At the ML-r2SCAN+rVV10 and r2SCAN level, BiTeSe$_{2}$ (No. 1) shows a magnitude of d$_{h}$ of 32.73 pC/N.